Machine-learning estimates, not calculations

compound	theory	remark	result
W(111) (Im3̄m)/Bi₂O₂Te(101) (I4/mmm) junction	ML-predicted r2SCAN+rVV10	this method failed a lab check: work of separation	separation work 2.4 J m⁻²
RuAl(110) on top of NaTaO₃(001)	ML-predicted r2SCAN+rVV10	this method failed a lab check: a work of adhesion's change between two substrates	ideal work of separation (W_sep) 1.4 J m⁻²
TaRu(101) (P4/mmm)/Zn₂PN₃(100) (Cmc2₁) junction	ML-predicted r2SCAN+rVV10	this method failed a lab check: work of separation	separation work 2.6 J m⁻²
Pd₄Se(100) (P4̄2₁c)/YRh₂(110) (Fd3̄m) junction	ML-predicted r2SCAN+rVV10	-	separation work 3.8 J m⁻²
SrMg(100) (Pm3̄m)/GaGeTe(0001) (R3̄m) junction	ML-predicted r2SCAN+rVV10	this method failed a lab check: work of separation	separation work 1.1 J m⁻²
SrRuO₃(100) (Pnma)/HfO₂(001) (P4₂/nmc) junction	ML-predicted r2SCAN+rVV10	this method failed a lab check: work of separation	separation work 1.3 J m⁻²
NiAl(110) (Pm3̄m)/BaO(100) (Fm3̄m) junction	ML-predicted r2SCAN+rVV10	this method failed a lab check: work of separation	separation work 1 J m⁻²
LaSn₃(100) (Pm3̄m)/ScNi₂(110) (Fd3̄m) junction	ML-predicted r2SCAN+rVV10	-	separation work 2.9 J m⁻²
Fm-3m PbS(110) on Fm-3m AgBr(110)	ML-predicted r2SCAN+rVV10	-	separation work 0.9 J m⁻²
TiSb₂(112) (I4/mcm)/Ti₃AlC₂(0001) (P6₃/mmc) junction	ML-predicted r2SCAN+rVV10	-	separation work 3.5 J m⁻²
CuAlTe₂(110) (I4̄2d)/K₂Te(110) (Fm3̄m) junction	ML-predicted r2SCAN+rVV10	-	separation work 0.5 J m⁻²